La3TiAu4 (P4/mmm) by ML-DFT-r2SCAN → E_form -0.70 eV per atom
FrPbF3 (R3c, rhombohedral) by ML-DFT-r2SCAN → predicted bandgap 4.09 eV
Ir2Pt2Zn (R-3m, rhombohedral) by ML-DFT-r2SCAN → plasma frequency 6.16 eV
Cs2HgO2(001)/La2SiO5(10-1) interface by ML-r2SCAN+rVV10 with HSE06 band edges → valence band offset ΔE_v (positive if lower in La2SiO5) 1.12 eV
ZnIn2PbO6 (R3, rhombohedral) by ML-r2SCAN, without spin-orbit coupling, over all directions → m_e* 0.189 m_e
BaO(100)/BaGeF6(10-10) interface by ML-r2SCAN+rVV10 with HSE06 band edges → valence band offset ΔE_v (positive if lower in BaGeF6) 5.95 eV
(Al2O3)0.316(ZrO2)0.496(Bi2O3)0.188 glass by ML-r2SCAN+rVV10 (remark: a learned potential made the glass) → formation energy per atom -2.92 eV per atom
Sr4Nb2WO12 (R-3m) by ML-DFT-r2SCAN → predicted bandgap 2.93 eV
VNi15Ge4 (P-62c, hexagonal) by ML-DFT-PBEsol → compression modulus 224 GPa
Ca5In2Ga2 (Cmce, orthorhombic) by ML-DFT-r2SCAN → predicted bandgap 0.00 eV
bilayer InCl3 by ML-r2SCAN+rVV10 (remark: this method failed a lab check) → separation energy per unit area 0.170 J m-2
(ZrO2)0.734(Bi2O3)0.228(Nb2O5)0.038 glass by ML-r2SCAN+rVV10 (remark: a learned potential made the glass) → formation energy per atom -2.85 eV per atom
Co3CdN (Pm-3m, cubic) by ML-DFT-r2SCAN → compression modulus 198 GPa
(Nb2O5)0.59(Y2O3)0.33(B2O3)0.08 glass by ML-r2SCAN+rVV10 (remark: a learned potential made the glass) → gravimetric density 4.74 g/cc
Ho5Cr2O12 (C2) by ML-r2SCAN+U → G 79 GPa
Ca6BN5 (P63/mcm, hexagonal), O_N center by ML-DFT-HSE06 (remark: further charges may be stable) → (+/0) defect level above the top of the valence band 1.69 eV